Predictions of a model fitted to DFT for real and hypothetical materials (not simulated directly)

[ML-r2SCAN] α-W, selenium dissolved at low concentration: solution energy relative to the elemental solute = 3.00 eV
[ML-r2SCAN] Zr in P6/mmm, hexagonal, ruthenium dissolved at low concentration: solution energy relative to the elemental solute = 0.29 eV